## Cr4AgPo8Au [Cm]
ML-r²SCAN results
E: 34.9 GPa

## Al28Ga3Ni6Sn3 [Pm-3m, cubic]
ML-r²SCAN results
E: 137 GPa

## Cs3AlCu5Mo4Au12 [P4/mmm, tetragonal]
ML-r²SCAN results
E: 51 GPa

## Pr2FeSi4 [Amm2, orthorhombic]
ML-r²SCAN results
E: 140 GPa

## Pt5AgP [P4/mmm, tetragonal]
ML-r²SCAN results
E: 160 GPa

## Mo2Rh5Pt2 [C2/m, monoclinic]
ML-r²SCAN results
E: 363 GPa

## Ca2Pt4P3 [I-4m2, tetragonal]
ML-r²SCAN results
E: 87 GPa

## Au5Al [Cmmm]
ML-r²SCAN results
E: 54 GPa

## Mg6Si2Te3S6O [P1, triclinic]
ML-r²SCAN+rVV10 results
E: 52 GPa

## La10MnCrIn3C8 [Cmcm, orthorhombic]
ML-r²SCAN results
E: 95 GPa

## Ba3Au4Si4 [C2/m, monoclinic]
ML-r²SCAN results
E: 78 GPa

## NdPtSb [P63mc]
ML-r²SCAN results
E: 104 GPa